ML estimates for materials that may not exist (not simulated directly):

ML-r2SCAN+rVV10 gives TaN(100) (Fm-3m) on top of MgAu(100) (Pm-3m) (remark: this method failed a lab check) a work of separation of 1.88 J/m^2.
ML-r2SCAN meta-GGA gives a neutral O vacancy in La2InSb3O12 (space group Imma) (O-rich) a formation energy of 3.65 eV.
ML-HSE06 with spin–orbit coupling predicts that the GaAs/Ga0.5In0.5As heterojunction (substrate: GaAs(001)) (remark: this method failed a lab check) has a ΔEv (first layer relative to the second layer) of -0.18 eV.
ML-r2SCAN meta-GGA predicts that an ordered SrLaSe1.75S0.25(1 0 0) slab (space group No. 71) has a surface energy of 0.50 J/m^2.
ML-r2SCAN meta-GGA predicts that Ca2La2Ni9Sn10 (space group P-6m2) has an intraband plasma frequency of 3.34 eV.
an ML model of the study of adsorption in HSE06+D4 (starting from r2SCAN's structures) gives a Mn3MoNbP5(0 1 2) slab (space group No. 51) a ΔE_H* (HSE06+D4) of -0.76 eV.
ML-HSE06 with spin–orbit coupling predicts that In0.8125Ga0.1875As/In0.9375Al0.0625As0.5P0.5 on GaAs(110) (remark: this method failed a lab check) has a ΔEc (second layer relative to the first layer) of 0.24 eV.
ML-r2SCAN+D3 gives amorphous Ge15Sb10Se75 (remark: a learned potential made the glass) an estimated E_gap (excl. tail states) of 1.56 eV.
ML-r2SCAN+rVV10 with HSE06 band edges predicts that a PrCd(100) (Pm-3m)/BaTe(100) (Fm-3m) Schottky contact (remark: this method failed a lab check; 4f levels left out) has an n-type SBH of 0.04 eV.
ML-r2SCAN+rVV10 predicts that amorphous 51.9HfO2–39.2SiO2–5.8La2O3–3.2ZrO2 (mol%) (remark: a learned potential made the glass) has an E-modulus of 101 GPa.
ML-r2SCAN+rVV10 gives amorphous Ga24S28Se48 (remark: a learned potential made the glass) an E-modulus of 21.2 GPa.
ML-HSE06 with spin-orbit coupling predicts that CeVSe3 (space group Cmcm) has an estimated bandgap of 0.26 eV.
ML-r2SCAN+rVV10 with HSE06 band edges gives RuAl(110) on ZnAl2O4(001) (spinel structure) an n-type SBH of 2.51 eV.
ML-GGA-PBEsol predicts that the (031) surface of Mo4NH2 (space group Pbam) has a surface energy of 2.61 J/m^2.
ML-r2SCAN+U+rVV10 predicts that La2CuCoO6 (space group P21/c) has a ΔEf of -2.44 eV atom⁻¹.
ML-r2SCAN meta-GGA predicts that Ga2In4AgLi5Te12 (space group No. 9) has a ΔEf of -0.69 eV atom⁻¹.